Learned estimates of DFT results for materials that may not exist.

Calculations on the β-Al1.25In0.25Ga0.5O3/β-Al1.25In0.5Ga0.25O3 heterojunction on β-Al1.25Ga0.75O3(−201) with an ML model of a dielectric-dependent hybrid + SOC (remark: this method failed a lab check) yield a CBM of β-Al1.25In0.5Ga0.25O3 relative to β-Al1.25In0.25Ga0.5O3 of -0.21 eV. With ML-r2SCAN+rVV10 with HSE06 band edges, we obtain for a cubic MgAg (110) contact on trigonal BaMg2P2 (0001) (remark: this method failed a lab check) an electron Schottky barrier of 0.42 eV. Calculations on Co–Hf–Ta glass (81 at.% Co, 11 at.% Hf and 8 at.% Ta) with ML-r²SCAN (remark: a learned potential made the glass) yield a mass per unit volume of 10.91 g/cm^3. With ML-r²SCAN, we obtain for Cu5Ga2Ni6Se20 (F222) a bulk elastic modulus of 63 GPa. Calculations on Ag4ICl3 (I-42m) with ML-r2SCAN+rVV10 yield an effective mass (holes) of 1.35 m0. With ML-r²SCAN, we obtain for In2O9RhVZn2 (001) (Cmcm) a surface energy σ of 1.14 J/m^2. With ML-r²SCAN, we obtain for AgCuLu2O4 (11-23) (P-6m2) (from the bulk band edges) an ionization potential of 4.32 eV. Calculations on Fe and Sc on each other's sites in ScFe7N8 (Fm-3m) (charge: 0) with ML-r²SCAN yield a close anti-site pair energy of 0.28 eV. With ML-vdW-DF-cx, we obtain for GeWS3 (P63/mmc) a ΔE_f of -0.53 eV atom⁻¹. With ML-HSE, we obtain for CaH34Hg18K4O14 (Amm2) a predicted E_g of 1.01 eV. With ML-r2SCAN+rVV10, we obtain for an ilmenite-type calcium stannate (0001)/orthorhombic Pt3Ge2 (001) junction (remark: this method failed a lab check) a work of separation W_sep of 1.01 J/m^2. Calculations on F8Mn3Tl2 (Cmmm) with ML-r2SCAN+U yield a predicted E_g of 3.32 eV. Calculations on MgNi3PdSn4 (P3m1) with ML-r²SCAN yield a free-carrier plasma frequency of 5.55 eV. With ML-r2SCAN+rVV10 with HSE06 band edges, we obtain for a Cu3Au (111)/bixbyite-structured indium oxide (110) stack an electron Schottky barrier of 0.09 eV. With ML-r2SCAN+rVV10 with HSE06 band edges, we obtain for the tetragonal copper cadmium germanium selenide (001)/double perovskite tricalcium tungstate (001) heterointerface a VBM of Cu2CdGeSe4 relative to Ca3WO6 of 2.30 eV. With ML-r²SCAN, we obtain for IrMgO6Sr3 (R-3c) (remark: without LO-TO splitting) an ω_max(Γ) of 645 1/cm.